Crystal; Theory; Remark; Static relative permittivity εr
amorphous Mg-Sn-O (cation ratio Mg:Sn = 59:41); ML-r2SCAN meta-GGA; a learned potential made the glass; 12.8
amorphous IGZO (Zn:In:Ga = 47:37:16); ML-r2SCAN meta-GGA; a learned potential made the glass; 14.0
amorphous Ta54Co46 oxynitride with 35% N; ML-r2SCAN meta-GGA; a learned potential made the glass; 21.2
amorphous Si90Fe10 oxynitride with 25% N; ML-r2SCAN meta-GGA; a learned potential made the glass; 5.41